crystal; symmetry; method; predicted band-gap energy [eV]
VMnTlBr6; C2; ML-r²SCAN+U+rVV10; 0.78